# Output of a DFT surrogate for materials that may not exist

With ML-r²SCAN+rVV10, we obtain for amorphous Te60Ge22Ti18 oxide (remark: a learned potential made the glass) a Young's modulus of elasticity of 54 GPa.

Calculations on amorphous As15Sr10Se75 with ML-r²SCAN+rVV10 (remark: a learned potential made the glass) yield a Young's modulus of elasticity of 16.0 GPa.

Calculations on amorphous As25Al23Te24S28 with ML-r²SCAN+rVV10 (remark: a learned potential made the glass) yield a Young's modulus of elasticity of 29.6 GPa.

Calculations on a-Zr$_{17.9}$Hf$_{9.8}$Ta$_{4.9}$O$_{67.5}$ with ML-r²SCAN+rVV10 (remark: a learned potential made the glass) yield a Young's modulus of elasticity of 136 GPa.

With ML-r²SCAN+rVV10, we obtain for non-crystalline SiBON (21.7 at.% Si, 15.7 at.% B, 53.8 at.% O and 8.8 at.% N) (remark: a learned potential made the glass) a Young's modulus of elasticity of 59 GPa.

Calculations on non-crystalline zirconium aluminum tantalum oxide (Zr0.6Al0.28Ta0.12O1.92) with ML-r²SCAN+rVV10 (remark: a learned potential made the glass) yield a Young's modulus of elasticity of 138 GPa.

Calculations on non-crystalline AlHfSiON (19.9 at.% Al, 12.9 at.% Hf, 8.7 at.% Si, 29.2 at.% O and 29.2 at.% N) with ML-r²SCAN+rVV10 (remark: a learned potential made the glass) yield a Young's modulus of elasticity of 173 GPa.

With ML-r²SCAN+rVV10, we obtain for amorphous Hf51Si49 oxynitride with 21% N (remark: a learned potential made the glass) a Young's modulus of elasticity of 124 GPa.

With ML-r²SCAN+rVV10, we obtain for non-crystalline ITZO (In:Zn:Sn = 59:32:9) (remark: a learned potential made the glass) a Young's modulus of elasticity of 107 GPa.

With ML-r²SCAN+rVV10, we obtain for amorphous Si60B24Mg10Ge6 oxide (remark: a learned potential made the glass) a Young's modulus of elasticity of 55 GPa.

With ML-r2SCAN, we obtain for a-Co-Zr-Ta (18 at.% Zr and 6 at.% Ta, balance Co) (remark: a learned potential made the glass; the modulus is about 15% above a fully relaxed glass's) a Young's modulus of elasticity of 137 GPa.

With ML-r²SCAN+rVV10, we obtain for non-crystalline gallium zinc tin oxide (Ga0.45Zn0.41Sn0.14O1.365) (remark: a learned potential made the glass) a Young's modulus of elasticity of 108 GPa.